Surrogate-model predictions

{"compound": "cubic CdF2(110) on top of orthorhombic Ca3SiO(100)", "method": "surrogate r2SCAN+rVV10", "work of separation [J/m²]": 2.36}
{"compound": "Fm-3m ScSe(100) on Fm-3m Ir2P(111)", "method": "surrogate r2SCAN+rVV10", "work of separation [J/m²]": 2.45}
{"compound": "cubic Ba3SnO(100) on top of cubic ZrRu(110)", "method": "surrogate r2SCAN+rVV10", "work of separation [J/m²]": 1.91}
{"compound": "P63/mmc Nb4AlC3(0001) on I-4 Zr3Te(100)", "method": "surrogate r2SCAN+rVV10", "work of separation [J/m²]": 3.06}
{"compound": "cubic Yb(100) on top of face-centered cubic Ag(111)", "method": "surrogate r2SCAN+rVV10", "work of separation [J/m²]": 2.02}
{"compound": "tetragonal Sn(100) on top of orthorhombic FeAl6(100)", "method": "surrogate r2SCAN+rVV10", "work of separation [J/m²]": 1.29}
{"compound": "cubic V3Sb(110) on top of trigonal GeO2(01-11)", "method": "surrogate r2SCAN+rVV10", "remark": "this method failed a lab check: work of separation", "work of separation [J/m²]": 3.75}
{"compound": "trigonal Co2AlSi2(0001) on top of cubic BaTe(100)", "method": "surrogate r2SCAN+rVV10", "remark": "this method failed a lab check: work of separation", "work of separation [J/m²]": 0.67}
{"compound": "orthorhombic ScSi(010) on top of hexagonal TaB2(10-12)", "method": "surrogate r2SCAN+rVV10", "work of separation [J/m²]": 2.67}
{"compound": "face-centered cubic Pd(111) on top of tetragonal InBi(102)", "method": "surrogate r2SCAN+rVV10", "work of separation [J/m²]": 2.41}
{"compound": "tetragonal Nb5Ge3(211) on top of α-W(110)", "method": "surrogate r2SCAN+rVV10", "work of separation [J/m²]": 4.59}
{"compound": "cubic NbN(100) on top of orthorhombic GdScO3(001)", "method": "surrogate r2SCAN+rVV10", "remark": "this method failed a lab check: work of separation", "work of separation [J/m²]": 2.23}
{"compound": "Fm-3m Cu(111) on I41/a SrAu2O4(110)", "method": "surrogate r2SCAN+rVV10", "remark": "this method failed a lab check: work of separation", "work of separation [J/m²]": 2.57}
{"compound": "tetragonal Hf3Ge2(100) on top of cubic GaAs(100)", "method": "surrogate r2SCAN+rVV10", "remark": "this method failed a lab check: work of separation", "work of separation [J/m²]": 2.4}
{"compound": "delafossite PtCoO2(0001) on top of tetragonal SnO2(101)", "method": "surrogate r2SCAN+rVV10", "remark": "this method failed a lab check: work of separation", "work of separation [J/m²]": 3.96}
{"compound": "tetragonal Mo3B2(201) on top of cubic CoSi(100)", "method": "surrogate r2SCAN+rVV10", "work of separation [J/m²]": 3.8}
{"compound": "tetragonal NbRu(110) on top of orthorhombic IrSi(101)", "method": "surrogate r2SCAN+rVV10", "work of separation [J/m²]": 4.61}
{"compound": "Cu3Au-type HfIr3(111) on top of hexagonal Al5C3N(0001)", "method": "surrogate r2SCAN+rVV10", "remark": "this method failed a lab check: work of separation", "work of separation [J/m²]": 2.39}
{"compound": "orthorhombic YGe(111) on top of CuAu-type NbIr(101)", "method": "surrogate r2SCAN+rVV10", "work of separation [J/m²]": 2.94}
{"compound": "cubic Ir3Ge7(100) on top of tetragonal SmSF(001)", "method": "surrogate r2SCAN+rVV10", "remark": "this method failed a lab check: work of separation", "work of separation [J/m²]": 0.99}
{"compound": "Zr(0001) on a B-terminated NbB2(0001) (aluminium diboride type) substrate", "method": "surrogate r2SCAN+rVV10", "remark": "this method has passed no lab check, and failed one on pairs that react", "work of separation [J/m²]": 7.1}
{"compound": "hexagonal Dy(10-11) on top of hexagonal La(0001)", "method": "surrogate r2SCAN+rVV10", "work of separation [J/m²]": 1.88}
{"compound": "cubic HfC(100) on top of cubic ErAuSn(110)", "method": "surrogate r2SCAN+rVV10", "remark": "this method failed a lab check: work of separation", "work of separation [J/m²]": 2.03}
{"compound": "rhombohedral MgPdF6(01-12) on top of rhombohedral IrF3(01-12)", "method": "surrogate r2SCAN+rVV10", "work of separation [J/m²]": 1.94}
{"compound": "cubic LaCd(110) on top of face-centered cubic Ac(100)", "method": "surrogate r2SCAN+rVV10", "work of separation [J/m²]": 1.46}
{"compound": "cubic ZrMo2(110) on top of orthorhombic YAlO3(100)", "method": "surrogate r2SCAN+rVV10", "remark": "this method failed a lab check: work of separation", "work of separation [J/m²]": 2.3}
{"compound": "Im-3m K(111) on R-3m Sr2NBr(0001)", "method": "surrogate r2SCAN+rVV10", "remark": "this method failed a lab check: work of separation", "work of separation [J/m²]": 0.43}
{"compound": "AlB2-type YbSi2(10-11) on top of monoclinic MoO2(10-1)", "method": "surrogate r2SCAN+rVV10", "work of separation [J/m²]": 1.7}
{"compound": "cubic Ir(110) on top of orthorhombic SrZrO3(001)", "method": "surrogate r2SCAN+rVV10", "remark": "this method failed a lab check: work of separation", "work of separation [J/m²]": 2.1}
{"compound": "Ni(001) on a CaO(001) (rock salt type) substrate", "method": "surrogate r2SCAN+rVV10", "remark": "this method failed a lab check: a work of adhesion's change between two substrates", "work of separation [J/m²]": 1.25}
{"compound": "Tl(0001) on SrF2(111) (fluorite structure)", "method": "surrogate r2SCAN+rVV10", "remark": "this method failed a lab check: a work of adhesion's change between two substrates", "work of separation [J/m²]": 0.3}
{"compound": "rhombohedral Sb(0001) on top of hexagonal ZnS(10-10) [4H polytype]", "method": "surrogate r2SCAN+rVV10", "remark": "this method failed a lab check: work of separation", "work of separation [J/m²]": 0.3}